Estimates, from a fitted model

# ML-estimated highest zone-centre phonon frequency [cm⁻¹]; ML-estimated Debye temperature [K]
EuCo₀.₈Fe₀.₂O₃: 643 424
NiB6: 1103 937
sodium orthovanadate (Na₃VO₄): 860 427
Sr4O3 [I41/amd]: 356 272
manganese carbodiimide (MnCN₂): 1998 412
CuBi(PTe3)2: 386 158
Sr3Al2Br2O5: 798 363
CaH₂CClS₃: 2508 273
BaSiAs₂: 434 233
Ba2PtSi3: 450 267
CaTeGa₂GeO₉: 890 397
Co₃S: 411 382
K₂RbAlF₆: 596 333
K₂IrI₆: 191 106
Ni(PO₃)₂: 1269 557
Na₂S₄.₅Se₀.₅: 464 239
Cu₀.₉₅In₀.₀₅F₂: 565 354
MnAl₀.₈Ga₀.₂Ge [#109]: 354 402
K₃NbP₈ [#121]: 541 260
Hg₀.₄₁Cd₀.₅₉Se: 197 164
RbVOF₄: 1039 221
Cd2Sn: 109 176
Ba2YbC2O6F3 [Pbcn]: 1458 333
Ce3SnC: 344 237